Estimates, from a fitted model

Columns: ML-estimated direct band gap [electron volts]; ML-estimated Debye temperature [kelvin]; ML-estimated average atomic volume [Å³ per atom]
Na2S3Zr | 2.82 320 21.1
Lu0.16Sc1.84O3 | 6.08 644 11.99
Sr3N2 | 1.47 292 22.8
TbS3C | 3.00 281 19.60
EuBr3 (R-3) | 1.96 140 31.4
Cs2AgLa0.26Bi0.74Br6 | 2.66 137 36.4
SrTmCuS3 | 2.72 286 21.3
SAlPt | 1.38 306 16.69
CaMnSe3 | 1.08 240 23.5
GeB4S7 | 3.13 405 17.20
SrZn3Hf4O12 | 5.51 463 11.92
Ga4SnC4 | 1.94 447 14.22
SrYCuSe3 | 2.27 238 24.2
CuInSe1.59S0.41 | 1.06 228 23.6
Sc2Se4Hg | 0.83 197 24.9
Zr0.1Ti0.9BrO | 1.72 249 19.25
GeS0.1Se0.9 | 1.24 225 22.8
CeS3 | 1.69 278 22.1
Lu1.99Al0.01O3 | 5.67 387 14.04
Eu3Ag2Si2Se8 | 2.14 193 25.6
PAuSe4 | 1.64 136 28.3
InHSe | 2.12 162 22.6
BrN3Na10 | 1.67 317 21.9
Na2PtN2 | 1.84 321 14.01
Cu2H11O5SI2N | 3.14 238 12.40
Cs2ZrO3 | 5.27 233 21.9
PrIn3Ga6WN12 | 3.05 444 13.37
SrCS2 | 3.39 253 23.1
Ge0.93Sn0.07 | 0.61 340 23.4
P3Ge3Cu | 1.05 371 19.34
Al0.04Ga1.96O3 | 5.19 562 10.42
SrSbPbF9 | 6.85 257 14.62